Estimates from a network trained on simulations for real and hypothetical materials (not first-principles results).

formula & theory & electron injection barrier [eV] \\
\hline
NiAl (110) coating on YPO$_4$ (100) (zircon structure) & ML-r2SCAN+rVV10 with HSE06 band edges & 3.4 \\